ML-r2SCAN gives Al12GaMg16 [Cm, monoclinic] a highest plasma frequency of 4.32 eV.

ML-r2SCAN predicts that Cu6Ir12Pd [R-3, rhombohedral] has a resistivity times mean free path along worst axis of 15.2 ×10⁻¹⁶ Ω m².

ML-r2SCAN+rVV10 predicts that CsK5Sb2 [P3m1, trigonal] has a cohesive energy with spin-orbit coupling of 1.88 eV/atom.

ML-r2SCAN gives GaIn4Ir3SmSr12 [R3, rhombohedral] a lowest plasma frequency of 1.36 eV.

ML-r2SCAN gives Fe3Ti3Zn [P63mc, hexagonal] a states at Fermi level with spin-orbit coupling of 0.67 per eV per atom.

ML-r2SCAN+U predicts that Ba4Mn2O3S9Sn2 [P4/mmm, tetragonal] has an elastic constant (C66) of 29.4 GPa.

ML-r2SCAN with spin–orbit coupling gives CaNa2Si [F-43m, cubic] a conduction spin splitting of 0.0 meV.

ML-r2SCAN+rVV10 gives Br4Ga2H10MnO10 [C2/c, monoclinic] a largest spin moment within a sphere of 4.24 μB.